{"compound": "RbNaTl2Cl8", "space_group": "I-4, no. 82", "method": "ML-r2SCAN+rVV10 shifted to the HSE06 gap", "refractive index perpendicular to the c axis at 589 nm": 1.89}
{"compound": "MgHgSi2P4", "space_group": "I-4, no. 82", "method": "ML-r2SCAN+rVV10 shifted to the HSE06 gap", "refractive index perpendicular to the c axis at 589 nm": 3.43}
{"compound": "La9In5O21", "space_group": "R3, no. 146", "method": "ML-r2SCAN shifted to the HSE06 gap", "refractive index perpendicular to the c axis at 589 nm": 2.05}
{"compound": "TiGeTaO6", "space_group": "P42nm, no. 102", "method": "ML-r2SCAN+U shifted to the HSE06 gap", "refractive index perpendicular to the c axis at 589 nm": 2.29}
{"compound": "Rb4ZnAs2", "space_group": "R-3m", "method": "ML-r2SCAN+rVV10 shifted to the HSE06 gap", "refractive index perpendicular to the c axis at 589 nm": 2.38}
{"compound": "BaAlCdAsF4", "space_group": "R-3m", "method": "ML-r2SCAN shifted to the HSE06 gap", "refractive index perpendicular to the c axis at 589 nm": 2.35}
{"compound": "Rb2GeI2Br2", "space_group": "I4/mmm", "method": "ML-r2SCAN+rVV10 shifted to the HSE06 gap", "refractive index perpendicular to the c axis at 589 nm": 2.59}
{"compound": "Na2BeAg2Sb2", "space_group": "R-3m, no. 166", "method": "ML-r2SCAN+rVV10 shifted to the HSE06 gap", "refractive index perpendicular to the c axis at 589 nm": 4.18}